Machine-learning estimates, not calculations

{"formula": "monoclinic ZrO₂", "case": "diffusion of interstitial silicon, charge state +2", "xc": "ML-predicted HSE06 hybrid DFT", "migration barrier [eV]": 2.5}
{"formula": "Si", "case": "V_Si–Crᵢ", "xc": "estimated HSE06 hybrid DFT", "remark": "shallow levels aren't counted", "(0/+1) defect level above the top of the valence band [eV]": 0.27}
{"formula": "monoclinic HfO₂", "case": "Y_Hf–Oᵢ", "xc": "ML-estimated HSE06 hybrid DFT", "binding energy of the complex (positive if bound) for Y_Hf (q = -1) + Oᵢ (q = +1) ⇌ (Y_Hf–Oᵢ) (q = 0) [eV]": 0.64}
{"formula": "h-BN", "sg": "P63/mmc", "case": "B on N's site next to I on N's site", "xc": "ML-predicted HSE06 hybrid DFT", "remark": "shallow levels aren't counted", "(0/+1) defect level above the top of the valence band [eV]": 3.07}
{"formula": "ZrSiO4", "sg": "I41/amd", "case": "F on O's site next to In on Si's site", "xc": "estimated HSE06 hybrid DFT", "binding energy of the complex (positive if bound) for F_O (q = +1) + In_Si (q = 0) ⇌ (F_O–In_Si) (q = +1) [eV]": 0.68}
{"formula": "ZnO", "case": "As_Zn–Ga_Zn", "xc": "surrogate HSE06 hybrid DFT", "binding energy of the complex (positive if bound) for neutral defects [eV]": -0.4}
{"formula": "4H-SiC", "case": "Cuᵢ–Cuᵢ", "xc": "ML-HSE06 hybrid DFT", "binding energy of the complex (positive if bound) for Cuᵢ (q = +1) + Cuᵢ (q = +1) ⇌ (Cuᵢ–Cuᵢ) (q = +2) [eV]": -0.12}
{"formula": "ZnSe", "case": "Hf_Zn–Znᵢ", "xc": "ML-predicted HSE06 hybrid DFT", "binding energy of the complex (positive if bound) for Fermi level at the valence band maximum [eV]": -1.35}
{"formula": "InGaZnO₄", "sg": "No. 10", "case": "Nb_In–V_Ga, an ordered alloy", "xc": "surrogate HSE06 hybrid DFT", "binding energy of the complex (positive if bound) for Nb_In (q = +2) + V_Ga (q = 0) ⇌ (Nb_In–V_Ga) (q = +2) [eV]": 0.37}
{"formula": "θ-Al₂O₃", "case": "diffusion of interstitial cobalt, charge state +3", "xc": "surrogate r2SCAN meta-GGA", "migration barrier [eV]": 1.47}
{"formula": "HfZrO4", "sg": "Pc", "case": "Cd on Hf's site next to I on O's site, an ordered alloy", "xc": "ML-predicted HSE06 hybrid DFT", "binding energy of the complex (positive if bound) for Cd_Hf (q = 0) + I_O (q = +3) ⇌ (Cd_Hf–I_O) (q = +3) [eV]": 2.44}
{"formula": "diamond-cubic Ge", "sg": "Fd-3m", "case": "Te on Ge's site next to interstitial K", "xc": "ML-estimated HSE06 hybrid DFT", "remark": "shallow levels aren't counted", "(+1/+3) defect level above the top of the valence band [eV]": 0.47}
{"formula": "low quartz (SiO₂)", "case": "Zn_Si–V_O", "xc": "estimated HSE06 hybrid DFT", "remark": "shallow levels aren't counted", "(+1/+2) defect level above the top of the valence band [eV]": 0.19}
{"formula": "A-La₂O₃", "case": "C_O–W_La", "xc": "ML-HSE06 hybrid DFT", "remark": "shallow levels aren't counted", "(−1/0) defect level above the top of the valence band [eV]": 3.54}
{"formula": "AlN", "case": "Be_Al–Te_N", "xc": "ML-HSE06 hybrid DFT", "binding energy of the complex (positive if bound) for Be_Al (q = 0) + Te_N (q = +2) ⇌ (Be_Al–Te_N) (q = +2) [eV]": 2.68}
{"formula": "C54 TiSi₂", "case": "V_Si-mediated Ag_Si diffusion", "xc": "ML-predicted r2SCAN meta-GGA", "migration barrier [eV]": 1.34}
{"formula": "beta-Ga₂O₃", "case": "Li_Ga–Gaᵢ", "xc": "surrogate HSE06 hybrid DFT", "binding energy of the complex (positive if bound) for Li_Ga (q = 0) + Gaᵢ (q = +3) ⇌ (Li_Ga–Gaᵢ) (q = +3) [eV]": 2.19}
{"formula": "anatase TiO₂", "case": "diffusion of interstitial fluorine, charge state -1", "xc": "ML-predicted r2SCAN meta-GGA", "migration barrier [eV]": 0.58}
{"formula": "GaN", "case": "Fe_Ga–Y_Ga", "xc": "ML-estimated HSE06 hybrid DFT", "binding energy of the complex (positive if bound) for Fe_Ga (q = -1) + Y_Ga (q = 0) ⇌ (Fe_Ga–Y_Ga) (q = -1) [eV]": 0.13}
{"formula": "CuAu-I ordered InGaAs₂", "sg": "No. 115", "case": "Beᵢ–Oᵢ, an ordered alloy", "xc": "ML-predicted HSE06 hybrid DFT", "remark": "shallow levels aren't counted", "(0/+2) defect level above the top of the valence band [eV]": 0.56}
{"formula": "CaF₂", "sg": "No. 225", "case": "O_F–Si_Ca", "xc": "surrogate HSE06 hybrid DFT", "binding energy of the complex (positive if bound) for O_F (q = -1) + Si_Ca (q = +2) ⇌ (O_F–Si_Ca) (q = +1) [eV]": 2.48}
{"formula": "AlAs", "case": "Ta_Al–Hᵢ", "xc": "ML-estimated HSE06 hybrid DFT", "remark": "shallow levels aren't counted", "(−1/0) defect level above the top of the valence band [eV]": 1.84}
{"formula": "quartz-type GeO₂", "case": "K_Ge–Zr_Ge", "xc": "estimated HSE06 hybrid DFT", "remark": "shallow levels aren't counted", "(−3/−2) defect level above the top of the valence band [eV]": 3.32}
{"formula": "2H-WS₂", "sg": "No. 194", "case": "Cl_S–Mnᵢ", "xc": "surrogate HSE06 hybrid DFT", "binding energy of the complex (positive if bound) for Fermi level in the middle of the gap [eV]": -0.03}
{"formula": "bixbyite Y₂O₃", "case": "As_Y–I_O", "xc": "ML-HSE06 hybrid DFT", "binding energy of the complex (positive if bound) for As_Y (q = +2) + I_O (q = +1) ⇌ (As_Y–I_O) (q = +3) [eV]": 0.73}
{"formula": "tetragonal SnO", "case": "Ga_Sn–Lu_Sn", "xc": "ML-HSE06 hybrid DFT", "binding energy of the complex (positive if bound) for Ga_Sn (q = 0) + Lu_Sn (q = -1) ⇌ (Ga_Sn–Lu_Sn) (q = -1) [eV]": 0.09}
{"formula": "ZnTe", "case": "diffusion of interstitial manganese, charge state 0", "xc": "ML-r2SCAN meta-GGA", "migration barrier [eV]": 0.45}
{"formula": "C", "sg": "No. 227", "case": "complex of vanadium on a lattice site and interstitial nickel", "xc": "estimated HSE06 hybrid DFT", "binding energy of the complex (positive if bound) for vanadium_C (q = 0) + Niᵢ (q = 0) ⇌ (vanadium_C–Niᵢ) (q = 0) [eV]": 1.65}
{"formula": "GaAs", "case": "Cd_Ga–V_Ga", "xc": "ML-HSE06 hybrid DFT", "remark": "shallow levels aren't counted", "(−4/−3) defect level above the top of the valence band [eV]": 1.22}
{"formula": "beta-Si₃N₄", "case": "Sr_Si–Hᵢ", "xc": "estimated HSE06 hybrid DFT", "binding energy of the complex (positive if bound) for Sr_Si (q = -1) + Hᵢ (q = +1) ⇌ (Sr_Si–Hᵢ) (q = 0) [eV]": 1.89}
{"formula": "GaP", "case": "Mg_Ga–V_P", "xc": "ML-HSE06 hybrid DFT", "remark": "shallow levels aren't counted", "(−1/0) defect level above the top of the valence band [eV]": 1.49}